Estimates, from a fitted model

ML-estimated energy gap [eV]:
TmMn2Ga3Bi8S20, 1.3
Ce0.29Nd0.71O1.85 (Fm-3m, #225), 3.1
Ag2Mo(Ta2O7)2, 3.1
Sn0.8Co0.2O2, 3.0
SrGa2SiSe6, 2.8
Na4GeSe4, 2.5
SrPr2Te4, 1.4
In0.48Ga1.52HgSe4, 1.9